Estimated by a model fitted to DFT

Formula & Functional & Remark & Interfacial work of separation [J m⁻²] \\
\hline
Hf(0001) on TiO2(001) (anatase structure) & surrogate r2SCAN+rVV10 & this method failed a lab check: a work of adhesion's change between two substrates & 2.75 \\
P6/mmm HfB2(0001) on Fm-3m Al(111) & surrogate r2SCAN+rVV10 & - & 3.59 \\
hexagonal Zr$_5$Al$_3$C(10$\bar{1}$0)/orthorhombic Sr$_2$Ta$_2$O$_7$(010) stack & surrogate r2SCAN+rVV10 & this method failed a lab check: work of separation & 1.1 \\
bcc W(111)/cubic Ba$_3$SnO(111) stack & surrogate r2SCAN+rVV10 & - & 2.26 \\
cubic KBr(100)/cubic CsHgF$_3$(100) stack & surrogate r2SCAN+rVV10 & - & 0.94 \\
R-3m RbLuS2(10-11) on Pnma Li3PO4(100) & surrogate r2SCAN+rVV10 & - & 0.33 \\
B2 HoRh(110)/tetragonal CuGaS$_2$(101) stack & surrogate r2SCAN+rVV10 & this method failed a lab check: work of separation & 2.24 \\
F-43m NbFeSb(100) on Pnma SrHfO3(010) & surrogate r2SCAN+rVV10 & - & 1.7 \\
Pm-3m SrZrO3(100) on Cmc21 Cs2Se3(010) & surrogate r2SCAN+rVV10 & - & 0.57 \\
tetragonal Y$_2$BiO$_2$(001)/cubic ScPt$_3$(100) stack & surrogate r2SCAN+rVV10 & - & 3.63 \\
hexagonal Mg(10$\bar{1}$0)/orthorhombic CaSO$_4$(001) stack & surrogate r2SCAN+rVV10 & this method failed a lab check: work of separation & 0.41 \\
orthorhombic ScGe(010)/hexagonal NdGa$_2$(10$\bar{1}$1) stack & surrogate r2SCAN+rVV10 & - & 1.87 \\
TiSi$_2$(001) (Cmcm)/cubic LaPd$_3$(110) stack & surrogate r2SCAN+rVV10 & - & 3.3 \\
cubic LuMg(110)/trigonal SiO$_2$(10$\bar{1}$0) stack & surrogate r2SCAN+rVV10 & this method failed a lab check: work of separation & 3.64 \\
Amm2 BaTiO3(100) on P63/mmc YSF(10-10) & surrogate r2SCAN+rVV10 & - & 0.65 \\
NiGe(210) (MnP structure)–Ti(0001) interface & surrogate r2SCAN+rVV10 & this method has passed no lab check, and failed one on pairs that react & 3.77 \\